Estimated by a model fitted to DFT

ML-predicted HSE06 predicts that a H–Zr defect pair (H$_\text{i}$–Zr$_\text{Hf}$) in monoclinic HfO$_{2}$ (P2$_{1}$/c) has a binding energy of the complex (> 0 is attractive) for (Zr$_\text{Hf}$-H$_\text{i}$)′ formed from Zr$_\text{Hf}^{×}$ + H$_\text{i}$′ of 0.11 eV.
estimated HSE06 predicts that a P–Bi defect pair (PSi–BiC) in 4H-SiC (P6$_{3}$mc) has a binding energy of the complex (> 0 is attractive) for (Bi$_\text{C}$-P$_\text{Si}$)$^{×}$ formed from Bi$_\text{C}$′ + P$_\text{Si}^{•}$ of 1.31 eV.
ML-estimated HSE06 gives a Se–Nb defect pair (SeO–NbZr) in baddeleyite (ZrO$_{2}$) (remark: shallow levels aren't counted) a transition level ε(+1/0) measured from the VBM of 3.72 eV.
ML-r²SCAN predicts that vacancy-assisted diffusion of substitutional As on Ca sites in cubic calcium fluoride CaF$_{2}$ (Fm$\bar{3}$m) (fluorite-type, singly positive) has a migration barrier of 2.36 eV.
estimated HSE06 predicts that a Na–Ag defect pair (NaIn–AgIn) in indium phosphide InP has a binding energy of the complex (> 0 is attractive) for (Ag$_\text{In}$-Na$_\text{In}$)′′′ formed from Ag$_\text{In}$′ + Na$_\text{In}$′′ of -0.29 eV.
surrogate HSE06 predicts that a N–Ga defect pair (NO–GaAl) in sapphire (Al$_{2}$O$_{3}$) has a binding energy of the complex (> 0 is attractive) for neutral pair from neutral constituents of 0.15 eV.
estimated HSE06 gives an O–K defect pair (O$_\text{i}$–K$_\text{Hf}$) in monoclinic ordered Hf$_{0.5}$Zr$_{0.5}$O$_{2}$ (Pc) (ordered alloy) (remark: shallow levels aren't counted) a transition level ε(0/−1) measured from the VBM of 1.22 eV.
estimated r²SCAN predicts that Zr migration by the interstitial mechanism in Si (Fd-3m) (diamond-cubic, charge +1) has a migration barrier of 2.36 eV.
ML-predicted HSE06 predicts that a W–Ba defect pair (WAl–BaAl) in rhombohedral LaAlO$_{3}$ has a binding energy of the complex (> 0 is attractive) for (Ba$_\text{Al}$-W$_\text{Al}$)′ formed from Ba$_\text{Al}$′ + W$_\text{Al}^{×}$ of 0.08 eV.
ML-HSE06 predicts that B on Ga's site next to Hf on Ga's site in zinc-blende GaAs (F-43m) has a binding energy of the complex (> 0 is attractive) for E$_{F}$ at the VBM of 0.03 eV.
estimated HSE06 gives a Zr–C defect pair (ZrSi–CN) in beta-Si$_{3}$N$_{4}$ a binding energy of the complex (> 0 is attractive) for (C$_\text{N}$-Zr$_\text{Si}$)′ formed from C$_\text{N}$′ + Zr$_\text{Si}^{×}$ of -0.25 eV.
ML-r²SCAN gives vacancy-assisted diffusion of substitutional As on C sites in cubic C (Fd$\bar{3}$m) (diamond-cubic, singly positive) a migration barrier of 9.17 eV.
ML-predicted HSE06 gives a Na–Mn defect pair (NaGa–MnGa) in gallium nitride GaN (remark: shallow levels aren't counted) a transition level ε(0/−1) measured from the VBM of 1.28 eV.
ML-predicted HSE06 predicts that a P–La defect pair (PO–LaGa) in β-Ga$_{2}$O$_{3}$ (C2/m) has a binding energy of the complex (> 0 is attractive) for neutral pair from neutral constituents of -0.1 eV.
estimated HSE06 gives a Zn–Ti defect pair (ZnGe–TiGe) in alpha-quartz GeO$_{2}$ a binding energy of the complex (> 0 is attractive) for neutral pair from neutral constituents of 0.52 eV.